Ga₂In₉Pd (space group P4/mmm) by ML-r²SCAN -> unscreened plasma frequency 7.56 eV
SiYOx glass (Si:Y = 96:4) by ML-r²SCAN (remark: a learned potential made the glass) -> ΔEf -2.95 eV/atom
GeS2 (space group P-6m2) by ML-r2SCAN and r2SCAN+rVV10 -> electronic contribution to the dielectric constant 5.46
amorphous Si40Y39Sr21 oxide by ML-r²SCAN (remark: a learned potential made the glass) -> ΔEf -3.39 eV/atom
BaCa₇Mg₅ (space group Imm2) by ML-r²SCAN -> estimated band gap 0.00 eV
Cu7MgMo3O16(SeO4) (space group Pm) by ML-HSE -> E_form -1.29 eV/atom
B₃CsO₅ (space group Pna2₁) by ML-r²SCAN -> static dielectric constant 5.64
amorphous Si36Al33La31 oxide by an ML model of a learned potential -> dens. 3.90 g/cc
Co5Pd10B (space group I4) by ML-r²SCAN -> unscreened plasma frequency 3.93 eV
Hf₂O₈ScV (space group Immm) by ML-PBE0 -> electronic contribution to the dielectric constant 4.89
As₂Cu₃PSc₂ (space group P6₃/mmc) by ML-r²SCAN -> bulk modulus B0 113 GPa
NbSiTi₂(210) (space group P4₂/n) by ML-r²SCAN -> electron work function 3.93 eV
palladium containing dissolved tin at 550 kelvin by ML-r²SCAN -> ΔG_seg at grain boundaries -0.25 eV
NaAgS (space group I4/mmm) by ML-G0W0 with spin-orbit coupling -> estimated band gap 2.76 eV
Si₀.₅₂Y₀.₃₇Ti₀.₁₁Ox glass by ML-r²SCAN (remark: a learned potential made the glass) -> ΔEf -3.28 eV/atom
trigonal NiTe₂(0001)/cubic ZnTe(110) Schottky contact by ML-r2SCAN+rVV10 with HSE06 band edges (remark: this method failed a lab check) -> n-SBH 1.35 eV
HfO₄Sn (space group Cmmm), substitutional Cl on the O site by ML-HSE (remark: further charges may be stable) -> (1+/0) charge transition level above the VBM 4.04 eV
amorphous Si53Se47 by ML-r2SCAN+rVV10 (remark: a learned potential made the glass) -> elastic modulus (E) 33.7 GPa
AlNi₄Si₃ (space group Im3̄m) by ML-GGA-PBEsol -> electrical resistivity at 300 K 14.3 μΩ cm
B12H36Br2MoP4 (space group I-42m) by ML-r2SCAN+rVV10 -> electron effective mass 8.7 m0
Ge–Se glass (34 at.% Ge and 66 at.% Se) by an ML model of a learned potential -> dens. 3.98 g/cc
silicon aluminum boron oxynitride glass (Si₀.₆Al₀.₂B₀.₂O₀.₂₉₉N₁.₀₀₁) by ML-r2SCAN+rVV10 (remark: a learned potential made the glass) -> elastic modulus (E) 203 GPa
ordered Ga₀.₆Al₀.₄N (space group Cmc2₁) by ML-HSE -> estimated band gap 4.07 eV
AlCu₃Si₂Ti₃(011) (space group Cmc2₁) by ML-r²SCAN -> surface energy γ 2.02 J m-2
Cu(001)/N-terminated Ti₃AlN(111) (antiperovskite structure) by ML-r2SCAN+rVV10 (remark: this method failed a lab check) -> W_sep 3.15 J m-2
Ba₂Cr₂LiMg₄O₂₄P₄Tl(0001) (space group R3) by ML-r²SCAN -> IP 7.49 eV
In₆PdTe₅ (space group C2/m) by ML-r²SCAN -> E_form -0.40 eV/atom
PdIn on AlN(0001) by ML-r2SCAN with HSE06 band edges (remark: this method failed a lab check) -> n-SBH 2.56 eV
Ni₂In/AlGaAs₂(001) contact by ML-r²SCAN -> specific interfacial energy 0.42 J m-2
AgSn/a-ZrO₂ interface, with 7 interfacial O atoms per nm² by ML-r²SCAN (remark: a learned potential made the glass; this method failed a lab check) -> effective workfunction Φ_eff 4.98 eV
cubic BaSnO₃(110) covered by cubic BaF₂(110) by ML-r2SCAN+rVV10 (remark: this method failed a lab check) -> W_sep 0.91 J m-2
FeKO₄Si(101̄0) (space group P3₁21) by ML-r²SCAN -> H₂O adsorption energy using the regularized-restored SCAN (r²SCAN) functional -1.07 eV